Approximate values from a learned model for materials that may not exist (not calculations).

[ML-r²SCAN+rVV10] CH glass (atomic ratio C:H = 46:54, 1.693 g/cc) (remark: a learned potential made the glass): formation energy = 0.04 eV/atom
[ML-r²SCAN+rVV10] Ce2GeI4Sc2Sn (C2/m): formation energy = -1.29 eV per atom
[ML-r2SCAN] BeC2FeSi (P23), at 300 K: isotopically pure lattice thermal conductivity = 23.6 W/(m K)
[ML-r²SCAN+rVV10] film of Al5C3N(0001) on Ge4As2Te7(0001) (remark: this method failed a lab check): work of separation = 0.41 J/m²
[ML-r2SCAN] IrSSc12Se4Te3 (C2/m): predicted band gap = 0.00 eV
[ML-r2SCAN] LiNbO2 (R3m): shear modulus = 95 GPa
[ML-HSE06] AgS4SeSnV3 (P-6m2): predicted band gap = 0.00 eV
[ML-r2SCAN] Fe2NbZr (110) surface (Fm-3m): work function = 4.09 eV
[ML-r²SCAN+rVV10 with HSE06 band edges] Au(110) deposited on TlPO2(10-14) (R-3m) (remark: this method failed a lab check): electron barrier = 1.47 eV
[ML-r2SCAN] Mg2Pt9Ru (P4/mmm): formation energy = -0.41 eV per atom
[ML-r2SCAN] amorphous SiO2/HfO2 interface modified by an oxide layer of 75 at.% La and 25 at.% Be on a cation basis (remark: a learned potential made the glass; this method failed a lab check; the HfO2 is largely crystalline): threshold shift = -0.515 V
[ML-r²SCAN with HSE06's shift] As0.35La0.35Ge0.3 glass (remark: a learned potential made the glass; this method failed a lab check): predicted Tauc gap = 1.68 eV
[ML-r²SCAN with HSE06's shift] Nb0.87Al0.07Ti0.06Ox glass (remark: a learned potential made the glass; this method failed a lab check): predicted Tauc gap = 4.17 eV
[ML-r²SCAN+rVV10] Mo(110) on Sn-ended SrSnO3(010) (orthorhombic perovskite structure) (remark: this method failed a lab check): work of separation = 3.03 J/m²
[ML-r2SCAN] AlNi3V2 (Pmm2): plasma frequency = 3.19 eV
[ML-r2SCAN] TaNi2Ga (P4/mmm): plasma frequency = 5.63 eV
[ML-r²SCAN+rVV10] Tl(0001) on Ca-ended CaSnO3(010) (orthorhombic perovskite structure) (remark: this method failed a lab check): work of separation = 0.57 J/m²
[ML-r2SCAN] DyO6Sr2Ta (111) surface (Fm-3m), from the bulk band edges (remark: 4f levels left out): ionization energy = 3.22 eV
[ML-r2SCAN] Ca2O7Ta2 (Cmc21), Ca_Ta + Ta_Ca antisite pair, charge: 0: energy to exchange two nearby atoms = 2.65 eV
[ML-r²SCAN+rVV10] AuBiPdS (Pmn21): predicted band gap = 0.00 eV
[ML-r²SCAN+rVV10] La0.93P0.07Ox glass (remark: a learned potential made the glass): density = 6.06 g/cm³
[ML-r2SCAN] TlZnSn2F10·2H2O (10-1) surface (C2/m): ionization energy = 7.12 eV
[ML-r²SCAN+rVV10 with HSE06 band edges] Mo9O8S16W3 (C2/c), N(O) (remark: further charges may be stable): transition level above valence band (0/-1) = 0.29 eV
[ML-HSE06 with spin–orbit coupling] Hg0.25Mg0.75Se0.6875Te0.3125/Hg0.4375Zn0.1875Mg0.375Se heterojunction, coherently strained to (001)-oriented In0.3125Al0.6875Sb (remark: this method failed a lab check): hole barrier from the first layer into the second = -0.06 eV